A fitted model's guesses for real and hypothetical materials:

crystal  method  remark  electron barrier from the first layer into the second [eV]
GaAs/Zn0.8125Mg0.1875Se on GaAs(001)  ML-HSE06 + SOC  this method failed a lab check  0.12